formula & space group & case & functional & remark & result \\
\hline
cubic AgBiO2 (100) surface & Fd-3m & - & ML-r²SCAN & - & γ_surf 0.36 J/m² \\
amorphous Al75Hf18Si7 oxide & - & - & ML-r2SCAN+rVV10 & a learned potential made the glass & elastic modulus (E) 151 GPa \\
monolayer WSi2N4 on Rh(100) & - & - & ML-r2SCAN+rVV10 & - & work of adhesion W_adh for rigid separation 0.60 J/m² \\
triclinic Ce(SeO3)2 & P1 & - & ML-r²SCAN & - & hole effective mass 4.1 m_0 \\
1L MoSSe (S side down) supported on Sb(01-12) & - & - & ML-r2SCAN+rVV10 & - & work of adhesion W_adh for rigid separation 0.37 J/m² \\
monoclinic Ag3V2O7 (10-1) surface & P2_1/c & - & ML-r²SCAN & - & E_vac − EF 6.45 eV \\
trigonal Fr6V3FeBr16 & P3m1 & - & ML-r2SCAN+U+rVV10 & - & formation energy -1.52 eV per atom \\
hexagonal Ga5HgSe2S4 & P-6m2 & - & ML-r²SCAN & - & G 14.0 GPa \\
monoclinic NaLiScF5 & C2/c & - & ML-r²SCAN & - & electron band mass 5.6 m_0 \\
BaxSr1−xZrO3 (x = 0.5)/Sr0.5Ca0.5Zr0.5Hf0.5O3 heterojunction (substrate: SrHfO3(001)) & - & - & an ML model of a dielectric-dependent hybrid with spin–orbit coupling & this method failed a lab check & band offset CBM(second layer) − CBM(first layer) 0.60 eV \\
tetragonal ScRhZn2 & I4/mmm & - & ML-r²SCAN & - & ωp 4.67 eV \\
In0.4375Al0.3125Ga0.25P/GaAs1−xSbx (x = 0.3125) heterojunction (substrate: InP(110)) & - & - & ML-HSE06 with spin–orbit coupling & this method failed a lab check & band offset CBM(second layer) − CBM(first layer) -0.28 eV \\
rhombohedral Ba2InHfO6 & R3m & - & ML-r²SCAN & - & predicted Eg 0.00 eV \\
monoclinic Ca3Ga2CuAg2Ge & P2/m & - & ML-r²SCAN & - & ωp 3.99 eV \\
a-Ta0.63Nb0.23Y0.14O2.36 & - & - & ML-r²SCAN & a learned potential made the glass & static dielectric constant ε0 19.5 \\
BiSe2(10-1) (C2/m)/SnO2(100) (P4_2/mnm) interface & - & - & ML-r2SCAN+rVV10 with HSE06 band edges & - & band offset VBM(film) − VBM(substrate) 2.87 eV \\
trigonal Sr3Ca2Ni5O10 & P3m1 & - & ML-r2SCAN+U & - & low-frequency dielectric constant 14.4 \\
orthorhombic Sr2InTiS5 (110) surface & Cmc2_1 & - & ML-RPBE & - & adsorption energy of atomic nitrogen at the GGA-RPBE level 0.72 eV \\
trigonal Rb2Ga2Sb2O7 & P-3 & - & ML-r²SCAN & - & G 20.6 GPa \\
monoclinic Sc4In2Te3S15 & P2_1 & - & ML-r2SCAN+rVV10 & without LO-TO splitting & maximum zone-center phonon frequency (no LO-TO splitting) 396 cm-1 \\
ZrGe2O6 & P-31m & neutral O vacancy, O-rich & ML-r²SCAN & - & formation enthalpy 5.26 eV \\
amorphous silicon niobium lanthanum oxynitride (Nb/(Si+Nb+La) = 0.13, La/(Si+Nb+La) = 0.04, N/(N+O) = 0.89) & - & - & ML-r2SCAN+rVV10 & a learned potential made the glass & elastic modulus (E) 205 GPa \\
Ba2Ir2Ge2C & C2/m & - & ML-r²SCAN & - & compression modulus 63 GPa \\
a-P0.28Se0.72 & - & - & ML-r2SCAN+rVV10 & a learned potential made the glass & energy of formation from the elements 0.02 eV per atom \\